Estimated by a model fitted to DFT

formula & symmetry & system & theory & result \\
\hline
fcc Ag & - & vacancy-mediated Lu_Ag (V_Ag partner) & ML-r2SCAN & hopping barrier for long-range diffusion 0.81 eV \\
zinc-blende ZnS & - & complex of the Cl-on-S substitution and interstitial F at nearest-neighbour separation & ML-predicted HSE06 & charge-conserving binding energy for Cl_S(+1) + F_i(-1) → Cl_S–F_i(0) 0.74 eV \\
Si & - & substitutional Cr on the Si sublattice diffusing with a Si vacancy [-2], diamond-cubic & surrogate HSE06 & migration barrier 1.68 eV \\
InGaAs2 & P-4m2 & Y_int in the +3 charge state, ordered zinc-blende & ML-estimated r2SCAN & energy barrier for diffusion (excluding formation) 1.29 eV \\